Estimates for ideal, clean interfaces

Calculations on NbSe3(001) on Mo5Si3(110) with ML-predicted r²SCAN+rVV10 yield a work of separation of 2.31 J/m².